Estimates, from a fitted model

Table. ML-estimated melting point [K].
PbBiNaSe$_3$ | 1000
DyGe3Cl9 | 510
LaAsS | 1900
Mg$_3$Si$_2$ | 1300
Ge$_2$MoO$_5$ | 1200
Pd$_3$Sr$_2$Si$_5$ | 1500
GaEu$_2$IN$_2$ | 1500
AgMnAs | 1200
tetragonal CsH$_4$F$_5$ (I4$_1$/a) | 290
GdCs$_3$Cl$_6$ | 1000
ZnNa$_2$SiS$_4$ | 1100
CeRb$_3$Xe$_3$F$_{12}$ | 610
Yb4Y (P63/mmc) | 1100
I$_2$O$_7$ | 460
LaRb$_3$F$_6$ | 1200
CCl$_2$ | 280
ScZr$_2$In$_{0.0044}$C$_{0.4356}$N$_{0.44}$ | 1900
hexagonal SbBr$_5$ (antimony(V) bromide) (P6$_3$/mmc) | 310
EuCdSiSe4 | 1200
Hf$_2$Sm$_2$O$_7$ | 2600
SnIn$_2$ | 370
In0.81Pb0.19 | 400
LaK$_3$I$_6$ | 830
monoclinic W$_2$Na$_2$MoO$_{10}$ (P2$_1$/c) | 1100
BrO | 270
TiNa$_8$O$_6$ | 1300
Ga$_9$Fe$_8$Y$_{26}$ | 1200
ScGdYb$_3$Na$_3$O$_9$ | 2000
NiPSe$_{2.94}$Te$_{0.06}$ | 1000
AuCu$_3$Er | 1400
Ru$_8$Sn$_9$Sm$_{26}$ | 1300
Ba2SmBiSe5 (Cmc21) | 1500